Surrogate-model predictions:

ML-r2SCAN+rVV10 gives the Ti (0001) (P6<sub>3</sub>/mmc)/SrF<sub>2</sub> (110) (Fm-3m) interface (remark: this method failed a lab check) a work of separation of 0.95 J/m². ML-r2SCAN+rVV10 with HSE06 band edges predicts that monolayer phosphorene on WSi2(110) (remark: this method failed a lab check) has an electron barrier of 0.50 eV. ML-r2SCAN with hybrid band edges gives amorphous Nb0.9Sc0.1O2.4 on 4H-SiC (remark: a learned potential made the glass; this method failed a lab check) an electron barrier of -0.16 eV. ML-r2SCANh predicts that orthorhombic CuCd<sub>4</sub>Sr<sub>3</sub>O<sub>8</sub> (Pbcm) has an electronic permittivity of 4.43. an ML model of the study of a defect (r2SCAN, against HSE06's band edges, with one trapped carrier's self-interaction removed) predicts that a Li interstitial (Li<sub>i</sub>) in trigonal GeO<sub>2</sub> (P3<sub>2</sub>21) (remark: further charges may be stable) has a defect's formation energy in mid-gap, under the growth that favours it of -0.81 eV. ML-r2SCAN+rVV10 with HSE06 band edges gives monolayer MoTe2 on Nb(100) (remark: this method failed a lab check) an electron barrier of 0.66 eV. ML-r2SCAN+rVV10 gives a-Si<sub>0.56</sub>B<sub>0.26</sub>Ca<sub>0.18</sub>O<sub>1.38</sub>N<sub>0.21</sub> (remark: a learned potential made the glass) a Young's modulus of 68 GPa. ML-r2SCAN+rVV10 predicts that the (011) surface of Zn2InN (P21/m) has a surface energy of 0.76 J/m2. ML-r2SCAN gives rhombohedral Mo<sub>2</sub>MnTi<sub>2</sub> (R-3m) a shear modulus of 68 GPa. ML-r2SCAN gives the (101) face of orthorhombic SnCa (Cmcm) a surface energy of 0.58 J/m2. ML-r2SCAN with HSE06 band edges gives a Se-on-Zn antisite (SeZn) in cubic ZnCd<sub>3</sub>Se<sub>4</sub> (P-43m) (remark: further charges may be stable) a transition level above valence band (+1/0) of 0.51 eV. ML-HSE06 with spin–orbit coupling gives the Ga<sub>0.125</sub>In<sub>0.875</sub>As–Al<sub>0.6875</sub>Ga<sub>0.3125</sub>As<sub>0.75</sub>Sb<sub>0.25</sub> heterointerface on a (001) InP substrate (remark: this method failed a lab check) an electron barrier from the first layer into the second of 1.02 eV. ML-HSE06 gives a native fluorine interstitial (Fᵢ) in BaNbF₇ (#205) (remark: further charges may be stable) a transition level above valence band (+1/0) of 1.69 eV. an ML model of a dielectric-dependent hybrid with spin–orbit coupling gives LaAl0.5Sc0.5O3/K0.5Na0.5TaO3 on SrHfO3(001) (remark: this method failed a lab check) an electron barrier from the first layer into the second of -2.39 eV. ML-r2SCAN with hybrid band edges predicts that a film of amorphous Al<sub>0.7</sub>Si<sub>0.3</sub>N<sub>1.1</sub> on GaN (remark: a learned potential made the glass; this method failed a lab check) has an electron barrier of 1.40 eV. ML-r2SCAN+U+rVV10 and HSE06 gives FeOF (Cmcm) a static permittivity of 12.4. ML-r2SCAN+rVV10 with HSE06 band edges gives Ce(111) on Si-ended La2SiO5(010) (X1 oxyorthosilicate structure) an electron barrier of 1.32 eV. ML-r2SCAN gives a-La<sub>0.62</sub>Mg<sub>0.38</sub>O<sub>0.8</sub>N<sub>0.34</sub> (remark: a learned potential made the glass) a formation energy of -2.36 eV/atom. ML-r2SCAN+rVV10 with HSE06 band edges gives the TaN (110)/monolayer PbI<sub>2</sub> contact (remark: this method failed a lab check) an electron barrier of 1.04 eV. ML-HSE06 with spin–orbit coupling gives the Ga<sub>0.875</sub>In<sub>0.125</sub>As–AlSb<sub>0.625</sub>As<sub>0.375</sub> heterointerface on a (110) InP substrate (remark: this method failed a lab check) an electron barrier from the first layer into the second of 0.77 eV. ML-HSE06 with spin–orbit coupling gives the In<sub>0.25</sub>Ga<sub>0.75</sub>As<sub>0.75</sub>P<sub>0.25</sub>–AlAs heterointerface on a (001) InP substrate (remark: this method failed a lab check) a hole barrier from the first layer into the second of 0.45 eV. ML-r2SCAN+U gives MgFe(SeO3)2 (P-421c) (at 300 K) an isotopically pure lattice thermal conductivity of 2.73 W/(m K). ML-r2SCAN+rVV10 predicts that a-Al<sub>0.54</sub>Si<sub>0.29</sub>Hf<sub>0.17</sub>O<sub>0.78</sub>N<sub>0.64</sub> (remark: a learned potential made the glass) has a density of 4.47 g/cm³. ML-r2SCAN predicts that the (010) surface of MgGaSiN3 (Cc) has an ionization energy of 5.36 eV. ML-r2SCAN+rVV10 gives the (10-1) face of monoclinic Bi<sub>7</sub>Hg<sub>4</sub>In<sub>4</sub>Cs<sub>8</sub>Sb (C2/m) a surface energy of 0.28 J/m2. ML-r2SCAN predicts that Ba in Rh at 550 K has a free energy of segregation to grain boundaries of -2.17 eV. ML-r2SCAN predicts that K3TlP2 (Ibam) has a bulk modulus of 20.0 GPa. ML-r2SCAN gives the (113) face of tetragonal Ti<sub>3</sub>Ta (P4/mmm) a surface energy of 2.16 J/m2. ML-r2SCAN gives triclinic CuGeSO<sub>2</sub> (P-1) a mean electron mass of 4.9 m_e. ML-HSE06 with spin–orbit coupling predicts that the Cd<sub>0.1875</sub>Zn<sub>0.8125</sub>S–Zn<sub>0.8125</sub>Cd<sub>0.0625</sub>Mg<sub>0.125</sub>Se heterointerface on a (001) ZnS<sub>0.5</sub>Se<sub>0.5</sub> substrate (remark: this method failed a lab check) has a hole barrier from the first layer into the second of -0.66 eV. ML-r2SCAN with HSE06's shift gives amorphous Ag<sub>65</sub>Ge<sub>24</sub>Sb<sub>11</sub> alloy (remark: a learned potential made the glass; this method failed a lab check) a predicted Tauc gap of 1.33 eV. ML-r2SCAN predicts that Rb4CuV5O15Br (P-1) has a shear modulus of 14.2 GPa.